# ML estimates for real and hypothetical materials (not first-principles results)

Calculations on monoclinic Sc2SrO4 in P21/c with ML-r2SCAN+U yield an incompressibility of 126 GPa. Calculations on monoclinic Mn4Ba7O15 in P21/c with ML-r2SCAN+U+rVV10 yield an incompressibility of 97 GPa. With ML-r²SCAN, we obtain for trigonal In3SbSe6 in P-31c an incompressibility of 23.7 GPa. Calculations on monoclinic BiRb3O in Cm with ML-r2SCAN+rVV10 yield an incompressibility of 14.3 GPa. With ML-r²SCAN, we obtain for monoclinic In3ZnAl21La10 in P21/c an incompressibility of 65 GPa. With ML-r2SCAN+rVV10, we obtain for Ca9Hg(AsS4)6(S2) in P1 an incompressibility of 34.7 GPa. Calculations on trigonal MoFeAlBeO5 in P-3 with ML-r2SCAN+U+rVV10 yield an incompressibility of 209 GPa. Calculations on orthorhombic La2O2S in Pnma with ML-r2SCAN+rVV10 yield an incompressibility of 83 GPa. Calculations on monoclinic Hf6Sb5 in C2/m with ML-r2SCAN+rVV10 yield an incompressibility of 105 GPa. Calculations on cubic Pt2Cu5PbO12 in Pn-3 with ML-r²SCAN yield an incompressibility of 195 GPa. With ML-r²SCAN, we obtain for hexagonal Cu6GaHf in P-6m2 an incompressibility of 150 GPa. With ML-r²SCAN, we obtain for monoclinic Sr2Ca2Zn5Si2Ir4Pd in Pm an incompressibility of 82 GPa.